ML-r2SCAN gives tantalum containing dissolved oxygen at 800 kelvin a ΔG_seg at grain boundaries of -1.33 eV.